Machine-learning estimates, not calculations

monoclinic HfO2 [P21/c], interstitial Be next to interstitial O | surrogate hybrid DFT (HSE06) | binding energy of the complex (isolated defects minus complex) for (Be_i–O_i) (q = -2) from Be_i (q = 0) + O_i (q = -2) 0.43 eV
zinc-blende gallium monoarsenide, Li at an interstitial site next to substitutional Cd on the Ga site | estimated hybrid DFT (HSE06) | binding energy of the complex (isolated defects minus complex) for Fermi energy at mid-gap 0.42 eV
baddeleyite (zirconium(IV) oxide), vanadium at an interstitial site next to Cr at an interstitial site | surrogate hybrid DFT (HSE06) | binding energy of the complex (isolated defects minus complex) for (Cr_i–vanadium_i) (q = -1) from Cr_i (q = -1) + vanadium_i (q = 0) 0.89 eV
alpha-aluminum(III) oxide [R-3c, rhombohedral], Cl at an interstitial site next to substitutional Fe on the Al site | estimated hybrid DFT (HSE06) | binding energy of the complex (isolated defects minus complex) for (Fe_Al–Cl_i) (q = 0) from Fe_Al (q = 0) + Cl_i (q = 0) 0.94 eV